These calculated values have been blurred a little, so none is exact.

Approximate r²SCAN puts the unrelaxed work of separation for amorphous HfSiO4 with a Ta metal gate (remark: a learned potential made the glass) at about 2.3 J/m².
This section concerns P213 ZrOS(110) on F-43m BP(110), whose work of separation in approximate r2SCAN+rVV10 is about 0.69 J/m².
For the InP0.75As0.25/InP0.875As0.125 interface grown on InP(001), the approximate HSE06 + SOC hole barrier from the first layer into the second is about -0.05 eV.
System: Ge in place of Al or Ga at the interface of Al0.25Ga0.75As on GaAs(001) (1.56×10¹⁴ per cm²); functional: approximate HSE; partition energy (inside Al0.25Ga0.75As less inside GaAs): -0.1 eV.
Method: approximate r2SCAN (Ansatz, on VASP's structure); property: segregation energy from the bulk; structure: the B dopant occupying Si site 2 in plane 2 of an amorphous Ti0.50Si0.50 contact to Si (1 Ti and 3 Si nearest neighbors, sample 16); value: about -0.3 eV.
Going by approximate r²SCAN, the migration barrier (in all three dimensions) for interstitial B (B_i) diffusion in CaF2 (Fm-3m, fluorite-type, charge state -1, unpaired electrons: 2) should be 1.35 eV.
The approximate r²SCAN data give the solute-vacancy binding energy (positive if they attract) for Re migration by the vacancy mechanism in Nb (Im-3m, bcc, on Nb's site, paired with a vacancy of Nb) as 0.11 eV.
With the approximate r²SCAN functional, the transition level above valence band (0/-1) for the (Si_Hf + B_Si) complex in hafnon (HfSiO4) works out to 0.85 eV.
The short answer is that the approximate PBE0 binding energy (positive if they attract) (Mg_Sc(-1) + N_O(+4) → Mg_Sc–N_O(+3)) for the (N_O + Mg_Sc) complex in cubic Sc2O3 (Ia-3) is about 1.78 eV.
We report the approximate r²SCAN free energy of segregation to grain boundaries for Bi dissolved in Ti at 450 K as about -0.63 eV.
Note on the (Zr_Hf + F_O) complex in HfO2 (Pca21): lowest energy found relative to the nearest pair (charge +1, 4.34 Å apart) with approximate r²SCAN is -0.1 eV.
For the segregation energy (from the interior of Ge) of N_Ge or N_Si at the Ge/Si(001) interface (sheet concentration of 1.69×10¹⁴ atoms/cm²) (remark: another sort of site lies lower), approximate HSE yields -0.48 eV.
The valence band offset (AlAs less GaAs) for the AlAs/GaAs(001) interface, according to approximate HSE, is about -0.61 eV.
For the monoclinic NbAs2(001)/cubic BaZrO3(110) contact (remark: this method failed a lab check: a barrier's change between two metals on one substrate), we find the approximate r2SCAN+rVV10 with HSE06 band edges hole barrier to be about 3.82 eV.
